Surrogate-model predictions

Calculations on Fm-3m Ag(110) on I-42d CuAlSe2(101) with ML-estimated r2SCAN+rVV10 (remark: this method failed a lab check: work of separation) yield an ideal work of separation of 0.9 J/m^2.